Approximate values from a learned model for real and hypothetical materials (not first-principles results):

ZnGeO3(0001) [R-3] on AlN(10-10) [P6_3mc] / ML-r2SCAN+rVV10 with HSE06 band edges / VBO (ZnGeO3 relative to AlN) -1.69 eV
Ba2Pt5Al5 in Amm2 / ML-r2SCAN+rVV10 / K_0 100 GPa
glassy Ge0.42Te0.48Se0.1 / ML-HSE06 (remark: a learned potential made the glass) / estimated electronic gap not counting tail states 1.28 eV
CuAu(101) on top of Hf-terminated SrHfO3(101) (orthorhombic perovskite type) / ML-r2SCAN+rVV10 with HSE06 band edges / n-SBH 2.90 eV